# Estimates from a network trained on simulations (not simulated directly)

Within ML-r2SCAN, Al2H3Br3 in Cm, No. 8 (temperature: 300) is found to have an isotopically pure average lattice thermal conductivity at 300 K (r2SCAN, BTE) of 4.6 W/m·K.
the Ba2In2O5 (100)/Ca3SiO (001) heterojunction was studied in ML-r²SCAN+rVV10 with HSE06 band edges, where its valence band offset of Ba2In2O5 with respect to Ca3SiO equals -2.00 eV.
Within ML-r2SCAN, amorphous Al87Si13 oxynitride with 27% N (remark: a learned potential made the glass) is found to have a static relative permittivity of 8.7.
Within ML-r2SCAN, the (0001) surface plane of PdRu8 in R-3, No. 148 is found to have a work function Φ of 4.83 eV.
Within ML-r2SCAN, Rh6Pt5Pd3Cu3Fe3 in Cmc2_1, No. 36 is found to have a shear modulus of 84 GPa.
Within ML-r²SCAN+rVV10, C4H10ZnS2 in C2/c, No. 15 is found to have a mh* of 4.2 m_0.
The (100) surface of RbNb3O8 in Cmcm (from the bulk band edges) was studied in ML-HSE06, where its IP equals 7.14 eV.
C2/m NbAs2(10-1) on I4/mmm SrO2(001) was studied in ML-r²SCAN+rVV10 (remark: this method failed a lab check), where its W_sep equals 0.54 J m-2.